# Predictions of a model fitted to DFT for materials that may not exist

melt-quenched amorphous Ti23.7Ta5.2Si3.6O67.5 was studied in ML-DFT (r2SCAN) (remark: a learned potential made the glass), where its DC dielectric constant equals 22.9.
melt-quenched amorphous B24.9P8.9Sr3.3O62.9 was studied in ML-r²SCAN with HSE06's shift (remark: a learned potential made the glass; this method failed a lab check), where its predicted Tauc bandgap E_g equals 7.55 eV.
A neutral N vacancy in Th2Ti6WN9 (space group R3m) (N-rich) was studied in ML-DFT (r2SCAN), where its ΔE_f equals 1.28 eV.
Within ML-hybrid DFT (HSE06), BaCdIr2O6 (space group Fm-3m, no. 225) is found to have a predicted E_gap of 0.00 eV.